Surrogate-model predictions

- zinc-blende ZnSe, single Fe interstitial in the first coordination shell of an extra Fe atom between lattice sites: surrogate HSE06 pair binding energy (Fe_i(0) + Fe_i(+1) → Fe_i–Fe_i(+1)) 0.39 eV